Pb(111) on MoO3(100) (molybdite structure)
functional: ML-r²SCAN+rVV10 with HSE06 band edges
n-type barrier height: 0.4 eV

Na(110) on LaOCl(001) (matlockite structure)
functional: ML-r²SCAN+rVV10 with HSE06 band edges
n-type barrier height: 0.5 eV

Fe(110) on BaO(110) (rock salt structure)
functional: ML-r²SCAN+rVV10 with HSE06 band edges
n-type barrier height: 0.1 eV

LaGaO3(010) with an Ir(001) overlayer
functional: ML-r²SCAN+rVV10 with HSE06 band edges
n-type barrier height: 2.9 eV

Au(111) on B2O3(01−11) (trigonal boria structure)
functional: ML-r²SCAN+rVV10 with HSE06 band edges
n-type barrier height: 3.9 eV

K(110) on CaF2(111) (fluorite structure)
functional: ML-r²SCAN+rVV10 with HSE06 band edges
n-type barrier height: 1.6 eV

Zn(0001) on ZrO2-ended BaZrO3(001) (cubic perovskite structure)
functional: ML-r²SCAN+rVV10 with HSE06 band edges
n-type barrier height: 1.6 eV

SrSnO3(001) with a La(001) overlayer
functional: ML-r²SCAN+rVV10 with HSE06 band edges
n-type barrier height: -0.3 eV

Tl(0001) on YF3(001) (β-YF3 structure)
functional: ML-r²SCAN+rVV10 with HSE06 band edges
n-type barrier height: 3.8 eV

LaScO3(001) with a Sc(0001) overlayer
functional: ML-r²SCAN+rVV10 with HSE06 band edges
n-type barrier height: 1.1 eV

MgF2(100) with a RuAl(110) overlayer
functional: ML-r²SCAN+rVV10 with HSE06 band edges
n-type barrier height: 2.8 eV

α-cristobalite-structured SiO2(001) with a Pt(001) overlayer
functional: ML-r²SCAN+rVV10 with HSE06 band edges
n-type barrier height: 4.1 eV

Al(111) on ZnAl2O4(001) (spinel structure)
functional: ML-r²SCAN+rVV10 with HSE06 band edges
n-type barrier height: 1.7 eV

ZnO(11−20) with a Pb(111) overlayer
functional: ML-r²SCAN+rVV10 with HSE06 band edges
n-type barrier height: -0.1 eV

CuZn(110) on NaTaO3(010) (orthorhombic perovskite structure)
functional: ML-r²SCAN+rVV10 with HSE06 band edges
n-type barrier height: 0.6 eV

Al(001) on Mg2SiO4(100) (olivine structure)
functional: ML-r²SCAN+rVV10 with HSE06 band edges
n-type barrier height: 2.7 eV